Estimates, from a fitted model

Columns: ML-estimated mean atomic volume [Å³]; ML-estimated Debye temperature Θ_D [kelvin]; ML-estimated melting point [K]; ML-estimated enthalpy of formation ΔH_f [eV/atom]
SrH9Cu3Se4Cl2 15.3 228 597 -0.52
Ce2N2O 15.1 391 2159 -2.39
DyGe2Pd 18.8 284 1448 -0.82
CeFeMo3O12 15.0 348 1354 -2.26
triclinic InY10O4I18 (P-1) 34 148 1166 -2.05
orthorhombic NaHDy2O4 (F222) 12.7 394 1854 -3.02
Ba6H3Br2 33 154 980 -1.03
MnGeSbS4 23 243 1001 -0.57